Properties predicted by machine learning:

| crystal | space group | method | result |
|---|---|---|---|
| CaPdZnGe2 | I-4m2, No. 119 | ML-DFT (r2SCAN) | average linear thermal expansion coefficient at 300 K 16.2 ppm/°C |
| Ba5Si3GeAs2O10 | P-6c2 | ML-r2SCAN, quasi-harmonic to first order | average linear CTE at 300 K (r2SCAN) 11.0 ppm/°C |
| Nb3Ga2C | P1, No. 1 | ML-DFT (r2SCAN) | average linear thermal expansion coefficient at 300 K 7.0 ppm/°C |
| Nb5CuSn3 | P6_3/mcm, No. 193 | ML-r2SCAN, quasi-harmonic to first order | average linear CTE at 300 K (r2SCAN) 8.2 ppm/°C |
| MnGe | P213 | ML-r2SCAN, quasi-harmonic to first order | average linear CTE at 300 K (r2SCAN) 27.0 ppm/°C |
| Rb3AgLi2Fe2F12 | C2/c, No. 15 | ML-r2SCAN, quasi-harmonic to first order | average linear CTE at 300 K (r2SCAN) 31.6 ppm/°C |
| GaBO3 | R-3c, No. 167 | ML-r2SCAN, quasi-harmonic to first order | average linear CTE at 300 K (r2SCAN) 6.1 ppm/°C |
| TiC | Fm-3m, No. 225 | ML-DFT (r2SCAN) | average linear thermal expansion coefficient at 300 K 6.0 ppm/°C |
| ZnGa2GeN4 | Cc | ML-r2SCAN+rVV10, quasi-harmonic to first order | average linear CTE at 300 K (r2SCAN) 4.1 ppm/°C |
| TlCrGeSeS3 | R-3, No. 148 | ML-r2SCAN+rVV10, quasi-harmonic to first order | average linear CTE at 300 K (r2SCAN) 15.7 ppm/°C |
| Ni2VGa | Fdd2, No. 43 | ML-r2SCAN, quasi-harmonic to first order | average linear CTE at 300 K (r2SCAN) 12.0 ppm/°C |
| PbMoO3 | P2_1/c, No. 14 | ML-r2SCAN+U | average linear thermal expansion coefficient at 300 K 7.1 ppm/°C |
| CaIr2C14 | Cmmm, No. 65 | ML-r2SCAN, quasi-harmonic to first order | average linear CTE at 300 K (r2SCAN) 4.5 ppm/°C |
| Zr7C6Bi2 | P-3m1 | ML-r2SCAN, quasi-harmonic to first order | average linear CTE at 300 K (r2SCAN) 7.5 ppm/°C |
| V3AuC2 | P6_3/mmc, No. 194 | ML-r2SCAN, quasi-harmonic to first order | average linear CTE at 300 K (r2SCAN) 7.8 ppm/°C |
| Hf7N8 | P-1, No. 2 | ML-DFT (r2SCAN) | average linear thermal expansion coefficient at 300 K 6.4 ppm/°C |